# ML estimates (not calculations)

When Na<sub>2</sub>O (111) [Fm-3m] deposited on Ga<sub>2</sub>O<sub>3</sub> (100) [C2/m] is calculated with ML-r2SCAN+rVV10 with HSE06 band edges, the valence offset (film less substrate) is 2.19 eV.

We ran ML-r2SCAN+rVV10 with HSE06 band edges on P-3m1 CaZn2P2(0001) on Pbcn MgV2O6(010) and found that its valence offset (film less substrate) is 3.13 eV.

We ran ML-r2SCAN+rVV10 with HSE06 band edges on AgInS<sub>2</sub> (110) [I-42d] deposited on RbHoO<sub>2</sub> (0001) [R-3m], coincidence cell 2 (remark: 4f levels left out) and found that its valence offset (film less substrate) is -0.94 eV.

We ran ML-r2SCAN+rVV10 with HSE06 band edges on Al<sub>2</sub>O<sub>3</sub> (100) [C2/m] deposited on SrTe (100) [Fm-3m] and found that its valence offset (film less substrate) is -3.45 eV.

We ran ML-r2SCAN+rVV10 with HSE06 band edges on ZnSiAs<sub>2</sub> (100) [I-42d] deposited on CaO<sub>2</sub> (001) [I4/mmm], coincidence cell 2 and found that its valence offset (film less substrate) is 1.40 eV.

We ran ML-r2SCAN+rVV10 with HSE06 band edges on Pnnm FeAs2(101) on R-3m KPrTe2(10-14) (remark: 4f levels left out) and found that its valence offset (film less substrate) is 0.25 eV.

We ran ML-r2SCAN+rVV10 with HSE06 band edges on Fm-3m NaCl(110) on Pnna GeAsSe(001) and found that its valence offset (film less substrate) is -1.58 eV.

We ran ML-r2SCAN+rVV10 with HSE06 band edges on ScPdSb (110) [F-43m] deposited on PtO<sub>2</sub> (110) [P4<sub>2</sub>/mnm] and found that its valence offset (film less substrate) is 1.39 eV.